Output of a DFT surrogate

| formula | theory | estimated bandgap of the first layer [eV] |
|---|---|---|
| Zn$_x$Cd$_{1-x}$Se (x = 0.1875)/In$_{0.5}$Al$_{0.375}$Ga$_{0.125}$As$_{0.9375}$P$_{0.0625}$ heterostructure, strained to AlAs (110) | ML-HSE06 with spin–orbit coupling | 1.40 |
| In$_{0.6875}$Al$_{0.3125}$As$_{0.5625}$P$_{0.4375}$/In$_{0.3125}$Al$_{0.6875}$As$_{0.125}$P$_{0.875}$ heterostructure, strained to GaAs (001) | ML-HSE06 with spin–orbit coupling | 1.50 |
| In$_x$Al$_{1-x}$P (x = 0.6875)/Cd$_x$Mg$_{1-x}$Se (x = 0.3125) heterostructure, strained to GaP$_{0.9375}$Sb$_{0.0625}$ (001) | ML-HSE06 with spin–orbit coupling | 1.84 |
| GaAs/In$_{0.4375}$Ga$_{0.5625}$As$_{0.9375}$Sb$_{0.0625}$ heterostructure, strained to In$_{0.625}$Ga$_{0.375}$As (001) | ML-HSE06 with spin–orbit coupling | 0.56 |
| MgS/In$_x$Al$_{1-x}$P (x = 0.1875) heterostructure, strained to AlAs$_{0.5625}$P$_{0.4375}$ (001) | ML-HSE06 with spin–orbit coupling | 4.44 |
| Si$_{0.6875}$Ge$_{0.21875}$Sn$_{0.09375}$/Ge heterostructure, strained to AlAs (001) | ML-HSE06 with spin–orbit coupling | 0.80 |
| CdSe$_{1-x}$Te$_x$ (x = 0.9375)/CdSe heterostructure, strained to CdSe$_{0.0625}$Te$_{0.9375}$ (110) | ML-HSE06 with spin–orbit coupling | 1.20 |
| InAs$_{1-x}$P$_x$ (x = 0.1875)/Al$_x$Ga$_{1-x}$Sb (x = 0.6875) heterostructure, strained to AlAs$_{0.0625}$Sb$_{0.9375}$ (001) | ML-HSE06 with spin–orbit coupling | 0.343 |
| In$_{0.4375}$Ga$_{0.5625}$As$_{0.0625}$P$_{0.9375}$/In$_x$Ga$_{1-x}$As (x = 0.25) heterostructure, strained to Al$_{0.9375}$Ga$_{0.0625}$As (001) | ML-HSE06 with spin–orbit coupling | 1.87 |
| In0.5Ga0.5P/Al0.25Ga0.75As0.5625Sb0.4375 on InP(001) | ML-HSE06 with spin–orbit coupling | 1.37 |
| InAs$_{1-x}$Sb$_x$ (x = 0.125)/In$_x$Ga$_{1-x}$Sb (x = 0.1875) heterostructure, strained to InAs (001) | ML-HSE06 with spin–orbit coupling | 0.144 |
| Al0.6875Ga0.3125As/GaAs0.75Sb0.25 on GaAs(001) | ML-HSE06 with spin–orbit coupling | 1.96 |
| Al$_{0.375}$Ga$_{0.625}$As$_{0.625}$P$_{0.375}$/AlAs$_{1-x}$P$_x$ (x = 0.9375) heterostructure, strained to GaAs (001) | ML-HSE06 with spin–orbit coupling | 1.88 |
| In$_{0.9375}$Ga$_{0.0625}$As$_{0.8125}$Sb$_{0.1875}$/InSb heterostructure, strained to InAs (001) | ML-HSE06 with spin–orbit coupling | 0.125 |
| AlAs$_{0.375}$P$_{0.375}$Sb$_{0.25}$/MgS heterostructure, strained to In$_{0.1875}$Ga$_{0.8125}$P (001) | ML-HSE06 with spin–orbit coupling | 1.36 |
| Si0.125Ge0.875/Al0.75Ga0.25As on AlAs0.8125P0.1875(001) | ML-HSE06 with spin–orbit coupling | 0.83 |
| In$_{0.625}$Al$_{0.0625}$Ga$_{0.3125}$P/InAs heterostructure, strained to GaAs (001) | ML-HSE06 with spin–orbit coupling | 1.82 |
| Cd0.1875Mg0.8125S/In0.3125Ga0.6875As on InP(001) | ML-HSE06 with spin–orbit coupling | 3.57 |
| MgSe/MgS$_{1-x}$Se$_x$ (x = 0.6875) heterostructure, strained to In$_{0.875}$Ga$_{0.125}$P (001) | ML-HSE06 with spin–orbit coupling | 3.49 |
| In$_x$Ga$_{1-x}$As (x = 0.5625)/Al$_{0.625}$Ga$_{0.375}$As$_{0.125}$Sb$_{0.875}$ heterostructure, strained to ZnSe$_{0.3125}$Te$_{0.6875}$ (110) | ML-HSE06 with spin–orbit coupling | 0.482 |
| In0.375Al0.0625Ga0.5625P/AlP on GaAs(110) | ML-HSE06 with spin–orbit coupling | 2.04 |
| MgS/Al$_{0.625}$Ga$_{0.375}$As$_{0.9375}$P$_{0.0625}$ heterostructure, strained to GaAs (001) | ML-HSE06 with spin–orbit coupling | 4.49 |
| ZnO/In$_{0.0625}$Al$_{0.6875}$Ga$_{0.25}$N heterostructure, strained to Al$_{0.6875}$Ga$_{0.3125}$N (0001) | ML-HSE06 with spin–orbit coupling | 2.42 |
| Al$_x$Ga$_{1-x}$As (x = 0.75)/In$_{0.0625}$Al$_{0.1875}$Ga$_{0.75}$As heterostructure, strained to Si$_{0.75}$Ge$_{0.25}$ (001) | ML-HSE06 with spin–orbit coupling | 1.62 |